ML-r2SCAN gives ordered Sr0.5Ca0.5Cd2 in P6/mmm a shear modulus of elasticity of 18.1 GPa.